Compound	Space group	Functional	Estimated energy band gap [eV]
PbSi7O16	P4/nmm	ML-HSE	3.60